formula	space group	case	functional	remark	result
Be3CaSb2O9	R3	-	ML-r2SCANh	-	static dielectric constant 9.2
orthorhombic La8GaSc2	P21212	-	ML-r²SCAN	-	ΔEf -0.10 eV per atom
MgRh2O4	Fd-3m	at 300 K	ML-r2SCAN+U	-	κL (isotopically pure) 59 W/(m·K)
bilayer Cu3S2O6Br2	-	-	ML-r2SCAN+rVV10	this method failed a lab check	separation work 0.246 J/m²